formula & space group & functional & intensity of the strongest infrared line [km/mol] \\
\hline
Cs$_2$Ti$_2$NiO$_3$F$_6$ & I4/mmm, #139 & ML-r2SCAN+U and HSE06 & 4109 \\
Cd3V4(PO4)6 & P-1 & ML-r2SCAN+U and HSE06 & 4313 \\
K$_2$TlP$_2$S$_7$ & C2/m, #12 & ML-r2SCAN+rVV10 and r2SCAN & 1077 \\
SbAsS$_3$ & P$\bar{1}$, #2 & ML-r2SCAN+rVV10 and r2SCAN & 601 \\
RbSbClF$_3$ & I$\bar{4}$2m, #121 & ML-DFT (r2SCAN) & 604 \\
Na$_2$Ca$_2$(CO$_3$)$_3$ & R3, #146 & ML-DFT (r2SCAN) & 4471 \\
Sr$_3$CaS$_4$ & Cmmm, #65 & ML-r2SCAN+rVV10 and r2SCAN & 713 \\
Sr2Ge3O4Br2 & I4/mmm & ML-PBEsol+U & 3415 \\